Read every value below as a machine-learned estimate of what the stated method would give, not as a calculation or measurement. Some random noise has been added.

Modelling Zn at a site normally held by Si at the interface that Si(111) forms with TiN (remark: an idealized interface) with estimated r2SCAN, one finds that the minimum segregation energy (interface minus semiconductor interior, at the most favourable site) is -1.94 eV.
Next is one H atom in an interstitial position in the interfacial region of PdGe/Ge(111) (remark: an idealized interface), where estimated r2SCAN puts the segregation energy (dopant energy at the best interface site minus that inside the semiconductor) at -1.41 eV.
The predicted best-site segregation energy (interface minus semiconductor interior) for a single W interstitial at the plane of contact between CuZn and Si(111) (remark: an idealized interface), using estimated r2SCAN, is -1.0 eV.
Property: segregation energy (best interface site versus semiconductor bulk, negative values favour pile-up); system: an interstitial Na atom at the boundary between Ge(110) and a film of TiNi2Ga (remark: an idealized interface); estimated r2SCAN value: -0.26 eV.
For the dopant segregation energy (positive if the dopant prefers the semiconductor interior to every interface site) of an interface between amorphous Zr0.7La0.3O1.85 and Si(001) containing an interstitial vanadium atom (remark: an idealized interface; a learned potential made the glass), estimated r2SCAN yields 0.3 eV.
If you need the interfacial segregation energy for an extra Mn atom between lattice sites at the buried interface of Hf5Ge3 (Mn5Si3 type)-covered SiGe(001) (remark: an idealized interface), estimated r2SCAN gives about -2.8 eV.
The estimated r2SCAN number for the segregation energy (best interface site versus semiconductor bulk, negative values favour pile-up) of one Ta atom in an interstitial position at the boundary between Si(111) and a film of WC (remark: an idealized interface) is -3.2 eV.
